Surrogate-model predictions

Q: What does ML-predicted HSE06 give for a complex of vanadium on the Si site and I on the Si site in 4H-SiC (space group P6₃mc, No. 186) (remark: shallow levels aren't counted)?
A: The (1-/2-) defect level above the top of the valence band is 2.95 eV.

Q: What does surrogate r2SCAN give for W on interstitial sites carrying total charge +6 in HfO2 (monoclinic)?
A: The energy barrier for diffusion (excluding formation) is 2.46 eV.

Q: What does estimated r2SCAN give for Cr(i)^+2 in Al2O3 (space group R-3c) (corundum)?
A: The activation energy for migration is 3.87 eV.

Task: estimate the ML-estimated r2SCAN result for interstitial Se atoms with charge +2 in ZrO2 (space group P42/nmc) (tetragonal).
Answer: migration energy 1.44 eV

Task: estimate the surrogate HSE06 result for Li at an interstitial site adjacent to the F-on-N substitution in wurtzite GaN.
Answer: binding energy when E_F lies at mid-gap -1.01 eV

Q: What does ML-estimated HSE06 give for a vacant O site next to Ag at a site normally held by Si in low quartz (SiO2) (remark: shallow levels aren't counted)?
A: The (+1/-1) level measured from the valence band maximum is 2.46 eV.